As2S3 (P2_1/c), substitutional N impurity at the S site / ML-HSE06 (remark: further charges may be stable) / (1-/0) thermodynamic transition level above the valence band edge: 0.82 eV
Ti3Al(10-10) [P6_3/mmc]/MoS2(0001) [P6_3/mmc] stack / ML-r2SCAN+rVV10 (remark: this method failed a lab check) / ideal work of separation: 1.90 J m⁻²
film of Os(0001) on BaF2(111) / ML-r2SCAN+rVV10 with HSE06 band edges / n-type Schottky barrier: 3.66 eV
PbSnO3/BiScO3 interface grown on PrScO3(001) / an ML model of a dielectric-dependent hybrid + SOC (remark: this method failed a lab check) / conduction-band offset (BiScO3 minus PbSnO3): 0.62 eV
Cu4Mo2Au3 (I4/mmm), (112)-oriented surface / ML-r2SCAN+rVV10 / surface formation energy: 2.03 J m⁻²
HfTiSi (P4/nmm), (001)-oriented surface / ML-PBEsol / work function: 3.26 eV
Se16H8O10V2 (I4_122) / ML-r2SCAN+rVV10 / effective mass of electrons: 3.0 m0
CaAg2HfO4 (P4_2/nnm), (111)-oriented surface, from the bulk band edges / ML-r2SCAN / ionisation energy: 4.94 eV